Surrogate-model predictions

estimated r2SCAN+rVV10 run on trigonal CaIr2P2(0001) on top of orthorhombic SrIn2O4(100) finished: separation work = 2.27 J/m²
estimated r2SCAN+rVV10 run on cubic YZn(110) on top of cubic KI(100) (remark: this method failed a lab check: work of separation) finished: separation work = 0.38 J/m²
estimated r2SCAN+rVV10 run on hexagonal WS2(0001) on top of tetragonal KAgO(101) finished: separation work = 0.24 J/m²
estimated r2SCAN+rVV10 run on orthorhombic Ru2Si(010) on top of cubic CsHgF3(110) (remark: this method failed a lab check: work of separation) finished: separation work = 1.62 J/m²
estimated r2SCAN+rVV10 run on hexagonal MoN(10-11) on top of cubic VN(100) finished: separation work = 2.81 J/m²
estimated r2SCAN+rVV10 run on rhombohedral RbNdSe2(0001) on top of monoclinic YTaO4(010) finished: separation work = 0.28 J/m²
estimated r2SCAN+rVV10 run on tetragonal MnIr(110) on top of tetragonal TaRu(101) finished: separation work = 4.8 J/m²
estimated r2SCAN+rVV10 run on cubic LaMg(111) on top of orthorhombic RuGa2(001) (remark: this method failed a lab check: work of separation) finished: separation work = 2.59 J/m²
estimated r2SCAN+rVV10 run on cubic NdPt2(100) on top of cubic Pt(110) finished: separation work = 4.54 J/m²
estimated r2SCAN+rVV10 run on P-3m1 Sb2Te(0001) on Fm-3m Rb2PbCl6(111) (remark: this method failed a lab check: work of separation) finished: separation work = 0.5 J/m²
estimated r2SCAN+rVV10 run on hexagonal LaGa2(10-11) on top of tetragonal AlInAs2(112) [zincblende (110)] (remark: this method failed a lab check: work of separation) finished: separation work = 1.36 J/m²
estimated r2SCAN+rVV10 run on tetragonal ZrAl3(001) on top of cubic ZrMo2(100) finished: separation work = 3.71 J/m²
estimated r2SCAN+rVV10 run on hexagonal Zr5Al3C(10-10) on top of cubic Al(110) finished: separation work = 2.75 J/m²
estimated r2SCAN+rVV10 run on tetragonal La2BiO2(103) on top of tetragonal CoPt(101) finished: separation work = 1.77 J/m²
estimated r2SCAN+rVV10 run on cubic Fe4N(111) on top of cubic InSb(110) (remark: this method failed a lab check: work of separation) finished: separation work = 2.18 J/m²
estimated r2SCAN+rVV10 run on cubic Fe(110) on top of hexagonal Zr2N2S(0001) (remark: this method failed a lab check: work of separation) finished: separation work = 3.05 J/m²
estimated r2SCAN+rVV10 run on orthorhombic V2C(110) on top of cubic Nb3Au(110) finished: separation work = 5.5 J/m²
estimated r2SCAN+rVV10 run on I4/mmm Y2BiO2(101) on Fm-3m Pd(100) finished: separation work = 2.14 J/m²
estimated r2SCAN+rVV10 run on Fm-3m Au(100) on P-43n Ag3PO4(110) (remark: this method failed a lab check: work of separation) finished: separation work = 1.51 J/m²
estimated r2SCAN+rVV10 run on tetragonal Mo2N(101) on top of cubic Li(110) finished: separation work = 2.56 J/m²
estimated r2SCAN+rVV10 run on hexagonal LaCu2(10-11) on top of orthorhombic Cr3C2(001) finished: separation work = 3.15 J/m²
estimated r2SCAN+rVV10 run on Fd-3m ZnAl2O4(110) on Pna21 BiInO3(100) finished: separation work = 2.79 J/m²
estimated r2SCAN+rVV10 run on I41md TaAs(101) on P6/mmm MgB2(0001) finished: separation work = 3.69 J/m²
estimated r2SCAN+rVV10 run on cubic Cu(110) on top of cubic CaTe(100) (remark: this method failed a lab check: work of separation) finished: separation work = 1.11 J/m²